| formula | symmetry | case | functional | electron work function [eV] |
|---|---|---|---|---|
| (001) La₈SiAs₅ surface | I-4, No. 82 | - | ML-r²SCAN+rVV10 | 2.8 |
| (110) YCr₂Al₄ surface | I4/mmm, No. 139 | - | ML-DFT-r2SCAN | 4.1 |
| (11-20) Yb₂HfTa₂C₅ surface | R-3m, No. 166 | - | ML-DFT-r2SCAN | 3.6 |
| Ba2Pd9Sb3 | R-3m | (11-20) surface | ML-DFT-r2SCAN | 3.7 |